monoclinic SnHfCuO<sub>5</sub> in P2<sub>1</sub>/c by ML-r2SCAN+rVV10 -> estimated E<sub>gap</sub> 1.31 eV
rhombohedral Mg<sub>3</sub>RbCs<sub>2</sub>H<sub>9</sub> in R-3m by ML-r²SCAN -> estimated E<sub>gap</sub> 3.35 eV
P63/mmc BaAgSb(0001) on R-3m RbYS2(10-14) by ML-r2SCAN+rVV10 with HSE06 band edges -> valence band offset E<sub>v</sub>(BaAgSb) − E<sub>v</sub>(RbYS<sub>2</sub>) 3.38 eV
amorphous Ga44Sn39Zn17 oxide by ML-r²SCAN (remark: a learned potential made the glass) -> ε(0) 13.4
Sr2YMoV2O9 in C2 by ML-r2SCANh -> E<sub>f</sub> -3.01 eV/atom
β-Ga<sub>1.75</sub>In<sub>0.25</sub>O<sub>3</sub>/β-In<sub>0.5</sub>Al<sub>0.5</sub>GaO<sub>3</sub> heterojunction, (010) orientation, at the in-plane lattice constant of β-Al<sub>1.25</sub>Ga<sub>0.75</sub>O<sub>3</sub> by an ML model of a dielectric-dependent hybrid+SOC (remark: this method failed a lab check) -> valence band offset E<sub>v</sub>(β-In<sub>0.25</sub>Ga<sub>1.75</sub>O<sub>3</sub>) − E<sub>v</sub>(β-Al<sub>0.5</sub>In<sub>0.5</sub>GaO<sub>3</sub>) -0.26 eV
monoclinic GaNi<sub>2</sub>NpCa<sub>2</sub>O<sub>8</sub> in Pm, (11-2) face by an ML model of the study of adsorption in HSE06 (starting from r2SCAN's structures) -> HSE06 adsorption energy of OH 0.16 eV
body-centered tetragonal In(001)/tetragonal Cs<sub>2</sub>HgO<sub>2</sub>(001) interface by ML-r2SCAN+rVV10 (remark: this method failed a lab check) -> W<sub>sep</sub> 0.25 J/m2